Estimated by a model fitted to DFT

I4/mmm NbGa3(001) on Pnma MoGe2(101) / estimated r2SCAN+rVV10 / interfacial work of separation 2.78 J/m2
Ta(100) [Im-3m] grown on Mg(10-11) [P63/mmc] / estimated r2SCAN+rVV10 / interfacial work of separation 2.44 J/m2
ZrSi2(001) [Cmcm] grown on HfSi(001) [Pnma] / estimated r2SCAN+rVV10 / interfacial work of separation 2.38 J/m2
TiAlN2(001) [P4/mmm] [rock salt (100)] grown on CaCd2P2(0001) [P-3m1] / estimated r2SCAN+rVV10 (remark: this method failed a lab check: work of separation) / interfacial work of separation 1 J/m2
SrS(100) [Fm-3m] grown on AgInS2(110) [I-42d] / estimated r2SCAN+rVV10 / interfacial work of separation 0.64 J/m2
TiRu(110) [Pm-3m] grown on CaZn2As2(10-11) [P-3m1] / estimated r2SCAN+rVV10 (remark: this method failed a lab check: work of separation) / interfacial work of separation 1.89 J/m2
P-62m Pt2Ge(10-10) on Cmcm InVO4(010) / estimated r2SCAN+rVV10 (remark: this method failed a lab check: work of separation) / interfacial work of separation 1.15 J/m2
P4/nmm TaMoN(001) on P63/mcm Hf5Ge3(10-10) / estimated r2SCAN+rVV10 / interfacial work of separation 3.28 J/m2